Estimated by a model fitted to DFT

With surrogate HSE06, we obtain for a Cu_Hf substitution paired with an extra, interstitial Na atom in HfZrO4 (space group Pc) (an ordered alloy) (remark: shallow levels aren't counted) a transition level above valence band (+2/+1) of 0.4 eV.

Calculations on the nearest-neighbour pair of I at a site normally held by O and one Al atom in place of a host Hf atom in monoclinic HfO2 with ML-HSE06 (remark: shallow levels aren't counted) yield an energy of the 0/-2 transition above the valence band top of 5.46 eV.